Compound & Method & Remark & Electron barrier [eV] \\
\hline
ZrSiSe/1L-WSi2N4 contact & ML-r²SCAN+rVV10 with HSE06 band edges & this method failed a lab check & 1.98 \\
VSe2/1L-Bi2Te3 contact & ML-r²SCAN+rVV10 with HSE06 band edges & this method failed a lab check & 0.03 \\
Tl(0001)/1L-ZrSe2 contact & ML-r²SCAN+rVV10 with HSE06 band edges & this method failed a lab check & 0.21 \\
monolayer TiS3 on Zn(0001) & ML-r²SCAN+rVV10 with HSE06 band edges & this method failed a lab check & 0.22 \\
TiC(100)/1L-HfSe2 contact & ML-r²SCAN+rVV10 with HSE06 band edges & this method failed a lab check & 0.24 \\
Cu3Au(111)/1L-h-BN contact & ML-r²SCAN+rVV10 with HSE06 band edges & this method failed a lab check & 3.27 \\
Cu(111)/1L-GeS contact & ML-r²SCAN+rVV10 with HSE06 band edges & this method failed a lab check & 0.99 \\
Pd(100)/1L-ZrNCl contact & ML-r²SCAN+rVV10 with HSE06 band edges & this method failed a lab check & 0.20 \\
Os(0001)/1L-GaTe contact & ML-r²SCAN+rVV10 with HSE06 band edges & this method failed a lab check & 0.74 \\
Ru(0001)/1L-α-In2Se3 (tetrahedral In down) contact & ML-r²SCAN+rVV10 with HSE06 band edges & this method failed a lab check & 0.15 \\
Pb(100)/1L-PtTe2 contact & ML-r²SCAN+rVV10 with HSE06 band edges & this method failed a lab check & 0.66 \\
Rh(100)/1L-SnS2 contact & ML-r²SCAN+rVV10 with HSE06 band edges & this method failed a lab check & 0.68 \\
Pd(111)/1L-WSSe (S side down) contact & ML-r²SCAN+rVV10 with HSE06 band edges & this method failed a lab check & 0.90 \\
monolayer WSSe (Se side down) on Tl(0001) & ML-r²SCAN+rVV10 with HSE06 band edges & this method failed a lab check & 0.53 \\
MoSi2(110)/1L-BiOI contact & ML-r²SCAN+rVV10 with HSE06 band edges & this method failed a lab check & -0.61 \\
ZrTe2/1L-SnSe contact & ML-r²SCAN+rVV10 with HSE06 band edges & this method failed a lab check & 1.46 \\
monolayer PtS2 on Al(100) & ML-r²SCAN+rVV10 with HSE06 band edges & this method failed a lab check & 1.09 \\
monolayer MoSSe (Se side down) on In(101) & ML-r²SCAN+rVV10 with HSE06 band edges & this method failed a lab check & 0.55 \\
monolayer h-BN on Tl(0001) & ML-r²SCAN+rVV10 with HSE06 band edges & this method failed a lab check & 2.17 \\
Re(10-10)/1L-PdSe2 contact & ML-r²SCAN+rVV10 with HSE06 band edges & this method failed a lab check & 1.26 \\
W(110)/1L-SnO contact & ML-r²SCAN+rVV10 with HSE06 band edges & this method failed a lab check & 1.75 \\
ZrSiSe/1L-SnSe contact & ML-r²SCAN+rVV10 with HSE06 band edges & this method failed a lab check & 1.40 \\
ZrSiTe/1L-TiS3 contact & ML-r²SCAN+rVV10 with HSE06 band edges & this method failed a lab check & 0.37 \\
Fe(100)/1L-MoSSe (S side down) contact & ML-r²SCAN+rVV10 with HSE06 band edges & this method failed a lab check & 0.54 \\